Machine-learning estimates, not calculations

We ran ML-predicted r2SCAN meta-GGA on vacancy-assisted diffusion of substitutional Cl on C sites in 4H-SiC (space group P6_3mc, No. 186) (q=+1) and found that its migration barrier is 4.03 eV.